BiRb3Cl6(110) slab in P42/m, from the bulk band edges
functional: ML-HSE
ionization energy: 6.6 eV

Rh2NiK2O6(110) slab in C2/m, from the bulk band edges
functional: ML-HSE
ionization energy: 4.6 eV

AlY3O6(010) slab in Cmc21, from the bulk band edges
functional: ML-r²SCAN
ionization energy: 7.2 eV

βII-dilithium manganese silicate(010) slab, from the bulk band edges
functional: ML-r2SCAN+U
ionization energy: 5.3 eV

SrH4As2O4(310) slab in C2, from the bulk band edges
functional: ML-r2SCAN+rVV10
ionization energy: 6.5 eV

InLaP2S6(010) slab in P21, from the bulk band edges
functional: ML-HSE
ionization energy: 6.2 eV

InTa9BrCl26(100) slab in Cm, from the bulk band edges
functional: ML-HSE
ionization energy: 5.6 eV

KTb6Ni27PS38 in P21, (001) surface, from the bulk band edges
functional: ML-r2SCAN+rVV10
remark: 4f levels left out
ionization energy: 4.5 eV